Approximate values from a learned model for real and hypothetical materials (not calculations):

TiC (100)/1L-PdSe<sub>2</sub>
functional: ML-r2SCAN+rVV10 with HSE06 band edges
remark: this method failed a lab check
Schottky barrier to the conduction band: 0.93 eV

Cd (0001)/1L-ZrNCl
functional: ML-r2SCAN+rVV10 with HSE06 band edges
remark: this method failed a lab check
Schottky barrier to the conduction band: 0.12 eV

Sn (100)/1L-MoSSe (Se side down)
functional: ML-r2SCAN+rVV10 with HSE06 band edges
remark: this method failed a lab check
Schottky barrier to the conduction band: 0.84 eV

Bi (01-12)/1L-antimonene
functional: ML-r2SCAN+rVV10 with HSE06 band edges
remark: this method failed a lab check
Schottky barrier to the conduction band: 0.72 eV

TiTe<sub>2</sub>/1L-arsenene
functional: ML-r2SCAN+rVV10 with HSE06 band edges
remark: this method failed a lab check
Schottky barrier to the conduction band: 1.31 eV

TaN (100)/1L-MoS<sub>2</sub>
functional: ML-r2SCAN+rVV10 with HSE06 band edges
remark: this method failed a lab check
Schottky barrier to the conduction band: 0.38 eV

Ag (100)/1L-WSe<sub>2</sub>
functional: ML-r2SCAN+rVV10 with HSE06 band edges
remark: this method failed a lab check
Schottky barrier to the conduction band: 0.59 eV

TaS<sub>2</sub>/1L-Bi<sub>2</sub>Te<sub>3</sub>
functional: ML-r2SCAN+rVV10 with HSE06 band edges
remark: this method failed a lab check
Schottky barrier to the conduction band: 0.51 eV

Sb (0001)/1L-Sb<sub>2</sub>Te<sub>3</sub>
functional: ML-r2SCAN+rVV10 with HSE06 band edges
remark: this method failed a lab check
Schottky barrier to the conduction band: -0.22 eV

monolayer PtS2 on Al(111)
functional: ML-r2SCAN+rVV10 with HSE06 band edges
remark: this method failed a lab check
Schottky barrier to the conduction band: 0.97 eV

Ir (100)/1L-MoSSe (Se side down)
functional: ML-r2SCAN+rVV10 with HSE06 band edges
remark: this method failed a lab check
Schottky barrier to the conduction band: 1.01 eV

Ti (0001)/1L-phosphorene
functional: ML-r2SCAN+rVV10 with HSE06 band edges
remark: this method failed a lab check
Schottky barrier to the conduction band: 0.84 eV

Sn (101)/1L-SnSe
functional: ML-r2SCAN+rVV10 with HSE06 band edges
remark: this method failed a lab check
Schottky barrier to the conduction band: 0.74 eV

HfTe<sub>2</sub>/1L-MoSSe (Se side down)
functional: ML-r2SCAN+rVV10 with HSE06 band edges
remark: this method failed a lab check
Schottky barrier to the conduction band: 1.21 eV

TiS<sub>2</sub>/1L-WSe<sub>2</sub>
functional: ML-r2SCAN+rVV10 with HSE06 band edges
remark: this method failed a lab check
Schottky barrier to the conduction band: 1.91 eV

TiN (110)/1L-ZrNCl
functional: ML-r2SCAN+rVV10 with HSE06 band edges
remark: this method failed a lab check
Schottky barrier to the conduction band: -0.17 eV

Cu<sub>3</sub>Au (111)/1L-HfSe<sub>2</sub>
functional: ML-r2SCAN+rVV10 with HSE06 band edges
remark: this method failed a lab check
Schottky barrier to the conduction band: 0.19 eV

Ti<sub>3</sub>C<sub>2</sub>Cl<sub>2</sub>/1L-HfS<sub>2</sub>
functional: ML-r2SCAN+rVV10 with HSE06 band edges
remark: this method failed a lab check
Schottky barrier to the conduction band: 0.24 eV

Co (10-10)/1L-Sb<sub>2</sub>Te<sub>3</sub>
functional: ML-r2SCAN+rVV10 with HSE06 band edges
remark: this method failed a lab check
Schottky barrier to the conduction band: -0.26 eV

monolayer MoTe2 on Pd(111)
functional: ML-r2SCAN+rVV10 with HSE06 band edges
remark: this method failed a lab check
Schottky barrier to the conduction band: 0.87 eV

Al (111)/1L-SnSe
functional: ML-r2SCAN+rVV10 with HSE06 band edges
remark: this method failed a lab check
Schottky barrier to the conduction band: 0.62 eV

RhTe<sub>2</sub>/1L-PtSe<sub>2</sub>
functional: ML-r2SCAN+rVV10 with HSE06 band edges
remark: this method failed a lab check
Schottky barrier to the conduction band: 0.83 eV

TaS<sub>2</sub>/1L-BiOCl
functional: ML-r2SCAN+rVV10 with HSE06 band edges
remark: this method failed a lab check
Schottky barrier to the conduction band: 1.42 eV

TaC (100)/1L-HfS<sub>2</sub>
functional: ML-r2SCAN+rVV10 with HSE06 band edges
remark: this method failed a lab check
Schottky barrier to the conduction band: 0.25 eV

Rh (100)/1L-α-In<sub>2</sub>Se<sub>3</sub> (octahedral In down)
functional: ML-r2SCAN+rVV10 with HSE06 band edges
remark: this method failed a lab check
Schottky barrier to the conduction band: -0.05 eV

NbS<sub>2</sub>/1L-BiOI
functional: ML-r2SCAN+rVV10 with HSE06 band edges
remark: this method failed a lab check
Schottky barrier to the conduction band: 1.31 eV

Cu (111)/1L-ZrSe<sub>3</sub>
functional: ML-r2SCAN+rVV10 with HSE06 band edges
remark: this method failed a lab check
Schottky barrier to the conduction band: 0.25 eV

Ru (0001)/1L-α-In<sub>2</sub>Se<sub>3</sub> (tetrahedral In down)
functional: ML-r2SCAN+rVV10 with HSE06 band edges
remark: this method failed a lab check
Schottky barrier to the conduction band: 0.15 eV

monolayer GaSe on HfSiS
functional: ML-r2SCAN+rVV10 with HSE06 band edges
remark: this method failed a lab check
Schottky barrier to the conduction band: 1.40 eV

Mg (10-10)/1L-HfSe<sub>2</sub>
functional: ML-r2SCAN+rVV10 with HSE06 band edges
remark: this method failed a lab check
Schottky barrier to the conduction band: 0.16 eV

Ti (10-11)/1L-GaS
functional: ML-r2SCAN+rVV10 with HSE06 band edges
remark: this method failed a lab check
Schottky barrier to the conduction band: 1.70 eV

TiC (100)/1L-MoS<sub>2</sub>
functional: ML-r2SCAN+rVV10 with HSE06 band edges
remark: this method failed a lab check
Schottky barrier to the conduction band: 0.49 eV